Predictions of a model fitted to DFT for possibly hypothetical materials (not calculations):

* Cr3Ge on InAlAs2(110): ML-r²SCAN interfacial energy σ 1.77 J/m2
* ZrNi/InP(001) Schottky contact: ML-r²SCAN interfacial energy σ -0.70 J/m2